# Values estimated by a neural network

ML-DFT (r2SCAN) run on Au₃Os on a-ZrO₂ (remark: a learned potential made the glass) finished: W_sep (unrelaxed) = 0.66 J/m^2
ML-DFT (r2SCAN) run on Pb3Zn on amorphous Al2O3 (remark: a learned potential made the glass) finished: W_sep (unrelaxed) = 0.27 J/m^2
ML-DFT (r2SCAN) run on BaCN₂ (Pnma), evaluated at temperature T = 300 K finished: κL (isotopically pure) = 2.80 W m-1 K-1
ML-r2SCAN+rVV10 run on CoRb₂S₂ (Ibam), evaluated at temperature T = 300 K finished: κL (isotopically pure) = 1.48 W m-1 K-1
ML-DFT (r2SCAN) run on KAgSn (Pnma), (101) surface finished: CO adsorption energy (r2SCAN) = -0.67 eV
ML-r2SCAN+rVV10 with HSE06 band edges run on LaOS(201) [Cmce]/Ca₂PI(101̄4) [R3̄m] heterojunction finished: barrier height for holes going from LaOS to Ca₂PI = -0.31 eV
ML-DFT (r2SCAN) run on TiHf on a-Al₂O₃ (remark: a learned potential made the glass; this method failed a lab check) finished: effective gate work function φm,eff = 3.68 eV
ML-hybrid DFT (HSE06) run on TaMn₇La₇Se₂₄ (R3) finished: estimated bandgap = 0.00 eV
ML-r2SCAN+rVV10 run on a-In-Ge-Sn-Zn-O (cation ratio In:Ge:Sn:Zn = 43:32:15:10) (remark: a learned potential made the glass) finished: modulus of elasticity in tension = 99 GPa
ML-DFT (r2SCAN) run on RhSr₃TlO₆ (R3̄c) finished: effective hole mass = 3.3 m0
ML-r2SCAN+rVV10 run on a-Si-Zn-O (cation ratio Si:Zn = 57:43) (remark: a learned potential made the glass) finished: formation energy relative to the pure elements = -2.48 eV/atom
ML-r2SCAN+rVV10 with HSE06 band edges run on Cmcm DyCl3(001) on Cmce BaB2Se6(001) (remark: 4f levels left out) finished: barrier height for holes going from DyCl₃ to BaB₂Se₆ = -2.59 eV